compound & method & work per unit area to rigidly separate the interface [J m-2] \\
\hline
monolayer GaS on Rh(100) & ML-r²SCAN+rVV10 & 1.46 \\
Ir(111)/1L-PbI2 junction & ML-r²SCAN+rVV10 & 0.45 \\
Rh(110)/1L-PdS2 junction & ML-r²SCAN+rVV10 & 2.54 \\
Co(10-10)/1L-HfS2 junction & ML-r²SCAN+rVV10 & 1.44 \\
monolayer SnSe on NbSe2 & ML-r²SCAN+rVV10 & 0.44 \\
Cu3Au(111)/1L-PdS2 junction & ML-r²SCAN+rVV10 & 1.02 \\
monolayer WSe2 on RuO2(110) & ML-r²SCAN+rVV10 & 0.42 \\
Os(0001)/1L-SnS2 junction & ML-r²SCAN+rVV10 & 5.95 \\
monolayer GaS on NiTe2 & ML-r²SCAN+rVV10 & 0.24 \\
Zr(10-10)/1L-Bi2Se3 junction & ML-r²SCAN+rVV10 & 5.83 \\
Nb(110)/1L-GeSe junction & ML-r²SCAN+rVV10 & 4.53 \\
Td-WTe2/1L-antimonene junction & ML-r²SCAN+rVV10 & 0.23 \\